Sr2Rh2CuGe3 (Amm2) was studied in ML-r2SCAN, where its average interband dielectric loss factor ε″ over the 800–2500 nm band equals 26.3.
a bcc W (110)/monoclinic NbSb$_2$ (001) stack, fit 3 was studied in ML-r2SCAN+rVV10, where its ΔΦ (film relative to the substrate) equals 1.26 eV.
Within ML-r2SCAN+U, CrLu$_2$YO$_6$ (R3) is found to have a 33 component of the elastic stiffness tensor in Voigt notation of 201 GPa.
Within ML-HSE06 + SOC, the interface of In$_{0.9375}$Al$_{0.0625}$As$_{0.8125}$Sb$_{0.1875}$ with In$_{0.625}$Al$_{0.1875}$Ga$_{0.1875}$As$_{0.4375}$Sb$_{0.5625}$, (001) orientation, at the in-plane lattice constant of InAs$_{0.9375}$Sb$_{0.0625}$ is found to have an estimated E$_g$(first layer) of 0.191 eV.
Within ML-r2SCAN, RhYb$_2$Ge$_6$ (C2/m) is found to have a plasma frequency along the direction where it is highest of 3.27 eV.
Within ML-r2SCAN, HfPSe (Immm) is found to have an estimated energy gap including spin-orbit interaction of 0.01 eV.
Ru$_5$Mg (P6$_3$/mcm) was studied in ML-r2SCAN, where its shear sound velocity equals 3.30 km s⁻¹.
Within ML-HSE06, Bi$_2$Te$_2$ICl (P3m1) is found to have an estimated direct band gap of 1.58 eV.